Estimates, from a fitted model

Columns: ML-estimated Debye temperature θ_D [K]; ML-estimated volume per atom [Å³]; ML-estimated thermal conductivity [W m⁻¹ K⁻¹]
Tm1.94Y0.06O3 is 390, 14.45, 7.3
Sn4TeSe3 is 190, 28.7, 0.93
EuAs2Ru2 is 240, 18.80, 11.1
GaN0.4As0.6 is 400, 17.54, 10.0
Cu2Au3B is 200, 13.65, 39.9
Hg4TeSe2S is 140, 28.5, 0.61
AuCoNiPdPt is 270, 13.81, 43.2
Ta0.47Mo0.53C2 is 710, 9.71, 30.0
Ga0.7Fe0.3Sb is 260, 24.3, 3.73
BaFeGe4O10 is 350, 14.28, 2.37
Co0.68Fe1.32CrGa (F-43m, No. 216) is 420, 12.06, 5.3
TiNb2Al is 320, 17.21, 14.8
SrCu13 is 320, 13.50, 106
Ta2SiTe is 230, 19.46, 11.7
Y7Ir3 is 200, 25.5, 1.47
BaEu2Bi2 is 160, 39.6, 1.46
K3Sn is 160, 44.1, 0.86
MgMn4.2Ni1.8Sn6 is 310, 18.33, 10.3
TbOs4C12 is 470, 11.08, 22.1
Ni5PtGe is 360, 11.89, 18.3
Pt3S is 200, 15.74, 11.4
TaAgGe is 290, 16.52, 7.6
Pb1.9Sb0.1Pd is 160, 23.1, 13.7
MgAgAs-type HoPdSb is 270, 22.8, 2.76
YbVB is 330, 15.35, 8.1
KGaPHO5 is 460, 11.75, 2.20
MgAg2S4Sn is 230, 23.5, 0.90
Rh0.69Mg0.31 is 330, 15.18, 23.7
Ru0.53Rh0.47 is 490, 13.62, 99
LaIrSe4Sn2 (P4/mmm) is 210, 25.0, 1.53
Ta0.9Zr0.1 is 250, 18.63, 29.8
Yb2YHgGe4Ru6 is 270, 17.02, 4.39